compound & space group & case & method & remark & result \\
\hline
FePt/a-SiO$_{2}$ gate stack & - & - & ML-r2SCAN & a learned potential made the glass; this method failed a lab check & effective metal work function 4.73 eV \\
a-Se$_{57}$Sb$_{27}$Ge$_{16}$ & - & - & ML-r2SCAN & a learned potential made the glass & static dielectric constant ε$_{0}$ 20.0 \\
LaAl$_{x}$Y$_{1-x}$O$_{3}$ (x = 0.25)–PbHfO$_{3}$ heterointerface grown on LaSc$_{0.25}$In$_{0.75}$O$_{3}$(001) & - & - & an ML model of a dielectric-dependent hybrid+SOC & this method failed a lab check & conduction-band offset (PbHfO$_{3}$ minus LaAl$_{0.25}$Y$_{0.75}$O$_{3}$) -2.54 eV \\
Cd(10$\bar{1}$0)/1L PtS$_{2}$ junction & - & - & ML-r2SCAN+rVV10 & - & ideal work of separation (unrelaxed) 0.51 J m⁻² \\
AlP(001) with a Sc$_{5}$Sn$_{3}$ overlayer & - & - & ML-r2SCAN & - & interface energy per unit area -0.06 J m⁻² \\
Na$_{3}$Sc$_{3}$PbO$_{8}$ & R$\bar{3}$m & - & ML-r2SCAN & - & effective hole mass 2.65 m_0 \\
Ti$_{6}$PbSb & Amm2 & - & ML-r2SCAN & - & intraband plasma frequency 1.79 eV \\
SrZrO3/Sr0.5Pb0.5ZrO3 on Sr0.5Pb0.5Sn0.25Ti0.75O3(001) & - & - & an ML model of a dielectric-dependent hybrid+SOC & this method failed a lab check & conduction-band offset (Sr$_{0.5}$Pb$_{0.5}$ZrO$_{3}$ minus SrZrO$_{3}$) -0.39 eV \\
Cs$_{2}$TiZrMo$_{2}$O$_{8}$(AsO$_{4}$)$_{2}$ & P$\bar{1}$ & (001) surface plane & ML-r2SCAN & - & ionization potential (IP) 6.07 eV \\
amorphous Al$_{2}$O$_{3}$/Y$_{2}$O$_{3}$-doped SiO$_{2}$ (15.3 mol% Al$_{2}$O$_{3}$ and 7.4 mol% Y$_{2}$O$_{3}$) & - & - & an ML model of a learned potential & - & mass per unit volume 2.66 g/cm^3 \\
ordered ZrW$_{0.75}$Mo$_{1.25}$ & P$\bar{6}$m2 & - & ML-r2SCAN & - & K$_{0}$ 206 GPa \\
Bi on In2AsP(110) & - & - & ML-r2SCAN & - & interface energy per unit area 0.53 J m⁻² \\
a-Te$_{37}$Se$_{31}$Ge$_{27}$Sb$_{5}$ & - & - & ML-r2SCAN+rVV10 & a learned potential made the glass & density (d) 4.97 g/cm^3 \\
face-centered cubic Au(110) on a tetragonal Bi$_{2}$O$_{2}$Se(101) substrate & - & - & ML-r2SCAN+rVV10 with HSE06 band edges & this method failed a lab check & Schottky barrier to the conduction band -0.19 eV \\
Rb$_{3}$DySb$_{2}$O$_{6}$ & P$\bar{3}$m1 & - & ML-r2SCAN & - & formation energy -2.18 eV/atom \\
LaAl$_{2}$Ge$_{2}$ & Pnma & - & ML-r2SCAN & - & estimated electronic band gap 0.00 eV \\
KTaO3/PbSn0.5Ti0.5O3 on Ba0.5Pb0.5Zr0.5Ti0.5O3(001) & - & - & an ML model of a dielectric-dependent hybrid+SOC & this method failed a lab check & valence-band offset (KTaO$_{3}$ minus PbSn$_{0.5}$Ti$_{0.5}$O$_{3}$) -0.68 eV \\
KTaSeO2 & Cmc21 & - & ML-HSE06 & - & estimated electronic band gap 2.13 eV \\
Ag$_{3}$NbS$_{4}$ & P$\bar{4}$3m & W-on-Nb substitution ($\mathrm{W_{Nb}}$) & ML-r2SCAN+rVV10 with HSE06 band edges & further charges may be stable & (0/1-) acceptor level above the valence band 2.38 eV \\
tetragonal Pb$_{2}$ZrTiO$_{6}$(110) [perovskite (100)] with a tetragonal MnO$_{2}$(100) overlayer & - & - & ML-r2SCAN+rVV10 & this method failed a lab check & interface separation energy 1.33 J m⁻² \\
Li3VF6 & C2/c & - & ML-r2SCAN+U+rVV10 and HSE06 & - & electronic contribution to the dielectric constant 2.11 \\
a-TiO$_{2}$-Al$_{2}$O$_{3}$-Y$_{2}$O$_{3}$-SiO$_{2}$ (29.1 mol% Al$_{2}$O$_{3}$, 4 mol% SiO$_{2}$ and 3.3 mol% Y$_{2}$O$_{3}$, balance TiO$_{2}$) & - & - & ML-r2SCAN+rVV10 & a learned potential made the glass & density (d) 3.67 g/cm^3 \\
Ta$_{4}$BeB$_{3}$ & Pmm2 & - & ML-r2SCAN & - & estimated electronic band gap 0.00 eV \\
HgSO$_{2}$ & P2$_{1}$/c & (001) surface plane & ML-r2SCAN+rVV10 & - & ionization potential (IP) 6.31 eV \\
In$_{x}$Ga$_{1-x}$As (x = 0.3125)–MgSe heterointerface grown on Ge(110) & - & - & ML-HSE06+SOC & this method failed a lab check & valence-band offset (In$_{0.3125}$Ga$_{0.6875}$As minus MgSe) 1.93 eV \\
ZnO–Mg$_{x}$Zn$_{1-x}$O (x = 0.1875) heterointerface grown on HgO(0001) & - & - & ML-HSE06+SOC & this method failed a lab check & conduction-band offset (Mg$_{0.1875}$Zn$_{0.8125}$O minus ZnO) 0.26 eV \\
Cu(111) on a ZnAl$_{2}$O$_{4}$(001) (spinel structure) substrate & - & - & ML-r2SCAN+rVV10 with HSE06 band edges & - & Schottky barrier to the conduction band 2.64 eV \\
Al$_{x}$Ga$_{1-x}$P (x = 0.3125)–AlP heterointerface grown on In$_{0.1875}$Al$_{0.8125}$As(001) & - & - & ML-HSE06+SOC & this method failed a lab check & conduction-band offset (AlP minus Al$_{0.3125}$Ga$_{0.6875}$P) -0.20 eV \\
Fe$_{2}$Ni$_{3}$HgAu$_{4}$ & P4/mmm & - & ML-r2SCAN & - & K$_{0}$ 151 GPa \\
In0.375Al0.125Ga0.5As0.9375P0.0625/In0.5Ga0.5As on InP(001) & - & - & ML-HSE06+SOC & this method failed a lab check & valence-band offset (In$_{0.375}$Al$_{0.125}$Ga$_{0.5}$As$_{0.9375}$P$_{0.0625}$ minus In$_{0.5}$Ga$_{0.5}$As) -0.04 eV \\
GaP(110) with a TiIr overlayer & - & - & ML-r2SCAN & - & interface energy per unit area 0.60 J m⁻² \\
AgCrF$_{4}$ & Pmna & - & ML-r2SCAN+U+rVV10 & - & modulus of rigidity 24.0 GPa \\